A fitted model's guesses.

amorphous Ge39Sn21Zn20Al20 oxide by ML-r2SCAN+rVV10 (remark: a learned potential made the glass) → ΔE_form -1.97 eV/atom
a-Zn0.84In0.16O1.08 by ML-r2SCAN+rVV10 (remark: a learned potential made the glass) → ΔE_form -1.56 eV/atom